Calculated results with some random noise added

compound & space group & case & method & remark & result \\
\hline
polar orthorhombic HfO2 & - & nearest-neighbor pair of Zr in place of one Hf atom and substitutional Al on the Hf sublattice & approximate HSE06 & - & E(0/-1) − E_VBM 1.45 eV \\
cubic Y2O3 & Ia-3 & Al at an Y site paired with a N_O substitution & approximate HSE06 & - & E(+4/+3) − E_VBM 1.29 eV \\
bulk 2H-MoS2 & - & vacant Mo site immediately neighbouring Cl occupying one S site & approximate HSE06 & Cl_S–v_Mo(-3) may not be converged & transition level above valence band (-2/-3) 1.55 eV \\
4H-SiC & P63mc & nearest-neighbour configuration of the C-on-Si substitution and the V_Si defect & approximate HSE06 & C_Si–v_Si(-4) may not be converged; C_Si–v_Si can rearrange into a lower defect; at or just beyond a band edge in HSE06 & (-3/-4) level measured from the valence band maximum 3.32 eV \\
zircon-type HfSiO4 & - & first-neighbour pair formed by Si substituting for Hf and one H atom in an interstitial position & approximate HSE06 & - & thermodynamic charge transition level (+1/-1) from the valence band 4.44 eV \\
monoclinic ZrO2 & - & Cl-on-O substitution adjacent to the F_O substitutional defect & approximate HSE06 & - & +4/+2 thermodynamic level (from VBM) 0.6 eV \\
low quartz (SiO2) & - & one N atom in place of a host O atom immediately neighbouring the P_Si substitutional defect & approximate HSE06 & the host may rearrange around N_O–P_Si(-2) & (0/-2) level measured from the valence band maximum 7.07 eV \\
bixbyite In2O3 & - & 1NN complex of a single Hf atom replacing In with substitutional N on the O site & approximate HSE06 & Hf_In–N_O(+3) has rearranged away from the named sites & location of ε(+3/+2) above the valence band edge 0.63 eV \\
β-Si3N4 & - & C on the Si site paired with P substituting for Si & approximate HSE06 & C_Si–P_Si(-5) can rearrange into a lower defect; C_Si–P_Si(-5) has rearranged away from the named sites; the host may rearrange around C_Si–P_Si(-5); C_Si–P_Si(-5) may not be converged; some electrons of C_Si–P_Si(-5) may be the host's own & E(-3/-5) − E_VBM 5.73 eV \\
β-Ga2O3 & - & single Fe atom replacing Ga immediately neighbouring substitutional Zn on the Ga site & approximate HSE06 & - & +2/+1 charge-state transition energy above the VBM 0.38 eV \\
rhombohedral LaAlO3 & R-3c & single Ca atom replacing La next to Ca at a site normally held by La & approximate HSE06 & - & +1/0 thermodynamic level (from VBM) 0.15 eV \\
wurtzite BeO & - & F_O-Li_Be complex & approximate HSE06 & - & transition level for 0/-2 relative to the VBM 8.33 eV \\
zinc-blende GaAs & F-43m & Si at a site normally held by Ga paired with a single Si atom replacing Ga at nearest-neighbour distance & approximate HSE06 & at or just beyond a band edge in HSE06 & ε(+2/+1) referenced to the valence band edge 1.23 eV \\
wurtzite AlN & - & nearest-neighbor pair of a H_i interstitial and substitutional Zn on the Al sublattice & approximate HSE06 & - & position of the 0/-2 level above the VBM 3.88 eV \\
α-Al2O3 & - & nearest-neighbor pair of a H interstitial and C substituting for O & approximate HSE06 & - & ε(0/-1) − E_V 3.67 eV \\
wurtzite GaN & - & zinc on the gallium site beside calcium substituting for gallium & approximate HSE06 & - & position of the -1/-2 level above the VBM 0.99 eV \\
zinc-blende AlAs & - & vacancy of As next to interstitial H & approximate HSE06 & - & transition level above valence band (+2/0) 0.71 eV \\
diamond cubic Si & Fd-3m & Zn_Si-V_Si complex & approximate HSE06 & - & E(0/-1) − E_VBM 0.82 eV \\